Machine-learning estimates:

When the HgxCd1−xTe (x = 0.6875)–HgxMg1−xTe (x = 0.125) heterointerface (substrate: CdTe(001)) is calculated with ML-HSE06 with spin–orbit coupling (remark: this method failed a lab check), the electron barrier from the first layer into the second is 1.43 eV.
When the AlAs1−xSbx (x = 0.25)–Zn0.1875Cd0.8125S0.4375Te0.5625 heterointerface (substrate: Al0.6875Ga0.3125As(001)) is calculated with ML-HSE06 with spin–orbit coupling (remark: this method failed a lab check), the electron barrier from the first layer into the second is -0.39 eV.
We ran ML-HSE06 with spin–orbit coupling on the MgSe–InP heterointerface (substrate: GaAs(001)) (remark: this method failed a lab check) and found that its electron barrier from the first layer into the second is -0.63 eV.
When the Si1−xGex (x = 0.9375)–GaAs1−xPx (x = 0.1875) heterointerface (substrate: GaAs(001)) is calculated with ML-HSE06 with spin–orbit coupling (remark: this method failed a lab check), the electron barrier from the first layer into the second is 0.10 eV.
When CdS0.25Te0.75/CdSe0.375Te0.625 on CdTe(001) is calculated with ML-HSE06 with spin–orbit coupling (remark: this method failed a lab check), the electron barrier from the first layer into the second is -0.04 eV.
When Hg0.5625Zn0.4375S0.9375Se0.0625/Zn0.125Mg0.875S on GaAs(110) is calculated with ML-HSE06 with spin–orbit coupling (remark: this method failed a lab check), the electron barrier from the first layer into the second is 1.62 eV.
We ran ML-HSE06 with spin–orbit coupling on the ZnxCd1−xSe (x = 0.1875)–In0.25Ga0.75As0.75Sb0.25 heterointerface (substrate: InP(001)) (remark: this method failed a lab check) and found that its electron barrier from the first layer into the second is 0.11 eV.
When the Hg0.5625Cd0.375Mg0.0625S–In0.375Ga0.625As0.25P0.75 heterointerface (substrate: GaP(001)) is calculated with ML-HSE06 with spin–orbit coupling (remark: this method failed a lab check), the electron barrier from the first layer into the second is 1.13 eV.
When In0.9375Ga0.0625P/In0.125Ga0.875As on Al0.4375Ga0.5625As(001) is calculated with ML-HSE06 with spin–orbit coupling (remark: this method failed a lab check), the electron barrier from the first layer into the second is 0.00 eV.
When the AlAs0.125P0.75Sb0.125–InxAl1−xP (x = 0.375) heterointerface (substrate: GaAs(001)) is calculated with ML-HSE06 with spin–orbit coupling (remark: this method failed a lab check), the electron barrier from the first layer into the second is 0.22 eV.
When the Ge–In0.0625Al0.625Ga0.3125As heterointerface (substrate: Ge(110)) is calculated with ML-HSE06 with spin–orbit coupling (remark: this method failed a lab check), the electron barrier from the first layer into the second is 0.22 eV.
When the InxGa1−xAs (x = 0.8125)–In0.5625Al0.3125Ga0.125As heterointerface (substrate: Al0.9375Ga0.0625Sb(001)) is calculated with ML-HSE06 with spin–orbit coupling (remark: this method failed a lab check), the electron barrier from the first layer into the second is 0.38 eV.
When Al0.875Ga0.125Sb/Al0.375Ga0.625Sb on InP(001) is calculated with ML-HSE06 with spin–orbit coupling (remark: this method failed a lab check), the electron barrier from the first layer into the second is 0.07 eV.
When the GaAs–Al0.5Ga0.5As0.8125Sb0.1875 heterointerface (substrate: AlAs0.5Sb0.5(110)) is calculated with ML-HSE06 with spin–orbit coupling (remark: this method failed a lab check), the electron barrier from the first layer into the second is 0.58 eV.
When the GaAs1−xSbx (x = 0.75)–ZnxCd1−xS (x = 0.625) heterointerface (substrate: ZnSe(001)) is calculated with ML-HSE06 with spin–orbit coupling (remark: this method failed a lab check), the electron barrier from the first layer into the second is -0.25 eV.
When the In0.0625Ga0.9375As0.75P0.25–InAs1−xPx (x = 0.5) heterointerface (substrate: GaAs(001)) is calculated with ML-HSE06 with spin–orbit coupling (remark: this method failed a lab check), the electron barrier from the first layer into the second is -0.41 eV.